Estimates for ideal, clean interfaces

ML-estimated r²SCAN+rVV10 predicts that Ta(110) (Im3̄m)/NbSe₃(101̄) (P2₁/m) has a work of separation of 2.4 J/m^2.
ML-estimated r²SCAN+rVV10 gives F-43m ZnSe(110) on Pna21 BiInO3(100) a work of separation of 1 J/m^2.
ML-estimated r²SCAN+rVV10 gives Ni₃S₂(101̄1) (R32)/TaVO₅(100) (Pnma) (remark: this method failed a lab check: work of separation) a work of separation of 0.4 J/m^2.
ML-estimated r²SCAN+rVV10 predicts that TiAl(110) (P4/mmm)/CaSnO₃(001) (Pnma) (remark: this method failed a lab check: work of separation) has a work of separation of 3.1 J/m^2.
ML-estimated r²SCAN+rVV10 gives Fd-3m ScNi2(100) on Fm-3m Au(100) a work of separation of 3.4 J/m^2.
ML-estimated r²SCAN+rVV10 predicts that Au(111) (Fm3̄m)/LaPt₂(100) (Fd3̄m) has a work of separation of 2.4 J/m^2.
ML-estimated r²SCAN+rVV10 gives Ta₂C(0001) (P3̄m1)/Mo₃B₂(110) (P4/mbm) a work of separation of 5.9 J/m^2.
ML-estimated r²SCAN+rVV10 predicts that LaCu₂(0001) (P6/mmm)/Zr₅Al₃C(0001) (P6₃/mcm) has a work of separation of 3.1 J/m^2.
ML-estimated r²SCAN+rVV10 gives TaB₂(101̄2) (P6/mmm)/WC(101̄0) (P6̄m2) a work of separation of 3.9 J/m^2.
ML-estimated r²SCAN+rVV10 predicts that Nb₅Si₃(100) (I4/mcm)/YZn(100) (Pm3̄m) has a work of separation of 3.2 J/m^2.
ML-estimated r²SCAN+rVV10 gives Pnma NiSi(111) on R-3m NaRhO2(10-14) (remark: this method failed a lab check: work of separation) a work of separation of 2.4 J/m^2.
ML-estimated r²SCAN+rVV10 predicts that YSe(100) (Fm3̄m)/PbZrO₃(001) (Pbam) (remark: this method failed a lab check: work of separation) has a work of separation of 2 J/m^2.
ML-estimated r²SCAN+rVV10 gives Sb(0001)/orthorhombic perovskite-type SrHfO₃(001) (remark: this method failed a lab check: a work of adhesion's change between two substrates) a work of separation of 0.5 J/m^2.
ML-estimated r²SCAN+rVV10 gives TaNi₃(100) (Pmmn)/Nb₄N₅(100) (I4/m) a work of separation of 3 J/m^2.
ML-estimated r²SCAN+rVV10 predicts that Pd(001)/B-terminated CuAl2-type Ta₂B(001) (remark: this method has passed no lab check, and failed one on pairs that react) has a work of separation of 4.6 J/m^2.
ML-estimated r²SCAN+rVV10 predicts that BaB₂Se₆(001) (Cmce)/Li₂Te(110) (Fm3̄m) has a work of separation of 0.3 J/m^2.
ML-estimated r²SCAN+rVV10 predicts that CaAg(111) (Cmcm)/MnGa(001) (P4/mmm) has a work of separation of 2.1 J/m^2.
ML-estimated r²SCAN+rVV10 predicts that Pd₂B(010) (Pnnm)/LuPd(110) (Pm3̄m) has a work of separation of 2.8 J/m^2.
ML-estimated r²SCAN+rVV10 gives Ag(111)/SiO₂(100) (rutile type) (remark: this method failed a lab check: a work of adhesion's change between two substrates) a work of separation of 0.4 J/m^2.
ML-estimated r²SCAN+rVV10 gives NdGa₂(101̄1) (P6/mmm)/Ge(100) (Fd3̄m) (remark: this method failed a lab check: work of separation) a work of separation of 2 J/m^2.
ML-estimated r²SCAN+rVV10 gives ZnSe(100) (F4̄3m)/SrTiN₂(001) (P4/nmm) a work of separation of 1.2 J/m^2.
ML-estimated r²SCAN+rVV10 predicts that Nb₃Sn(100) (Pm3̄n)/NbTe₂(201̄) (C2/m) has a work of separation of 1.9 J/m^2.
ML-estimated r²SCAN+rVV10 predicts that P63/mmc NiSb(10-11) on P63/mmc Ti2GaN(0001) has a work of separation of 3.8 J/m^2.
ML-estimated r²SCAN+rVV10 predicts that Sr(101̄0) (P6₃/mmc)/Tb(101̄0) (P6₃/mmc) has a work of separation of 1.1 J/m^2.
ML-estimated r²SCAN+rVV10 predicts that MnAs(101̄0) (P6₃/mmc)/CrO₂(110) (P4₂/mnm) has a work of separation of 1.2 J/m^2.
ML-estimated r²SCAN+rVV10 gives ZnAl₂O₄(110) (Fd3̄m)/Sb₂Se₃(100) (Pnma) a work of separation of 0.7 J/m^2.
ML-estimated r²SCAN+rVV10 predicts that Cmcm BaPdS2(010) on Pnma GeS(100) has a work of separation of 0.5 J/m^2.
ML-estimated r²SCAN+rVV10 predicts that Ca(111)/Ru-terminated caesium chloride-type RuSi(111) (remark: this method has passed no lab check, and failed one on pairs that react) has a work of separation of 2.7 J/m^2.
ML-estimated r²SCAN+rVV10 gives Ti₃O(0001) (P3̄1c)/Co₂MnSi(111) (Fm3̄m) a work of separation of 4.9 J/m^2.
ML-estimated r²SCAN+rVV10 gives HfTe₂(0001) (P3̄m1)/TaAs(103) (I4₁md) a work of separation of 0.4 J/m^2.
ML-estimated r²SCAN+rVV10 predicts that Ag₂BaSnS₄(001) (I222)/BaNiF₆(101̄0) (R3̄m) has a work of separation of 0.8 J/m^2.
ML-estimated r²SCAN+rVV10 gives TiO₂(101) (I4₁/amd)/Sc₂Si₂O₇(110) (C2/m) a work of separation of 1.2 J/m^2.